Machine-learning estimates for materials that may not exist (not first-principles results):

ML-r2SCAN+rVV10 predicts that BaTbAgS3 (P1, #1) has a modulus of rigidity of 30 GPa.